## KCr4S8 in R-3m
ML-r²SCAN, quasi-harmonic to first order results
mean linear thermal expansion at 300 K by r2SCAN: 17.5 10⁻⁶/K

## Yb7YAg4Au3 in Immm
ML-r²SCAN, quasi-harmonic to first order results
mean linear thermal expansion at 300 K by r2SCAN: 15.7 10⁻⁶/K

## InSbO4 in Cmmm
ML-r²SCAN, quasi-harmonic to first order results
mean linear thermal expansion at 300 K by r2SCAN: 4.2 10⁻⁶/K

## Ti4NbN5 in I4/mmm
ML-r²SCAN, quasi-harmonic to first order results
mean linear thermal expansion at 300 K by r2SCAN: 7.9 10⁻⁶/K